Estimated by a model fitted to DFT

| formula | system | method | remark | transition level above valence band (-5/-6) [eV] |
|---|---|---|---|---|
| ferroelectric orthorhombic HfO2 | C on Hf's site next to F on O's site | estimated HSE06 | shallow levels aren't counted | 5.92 |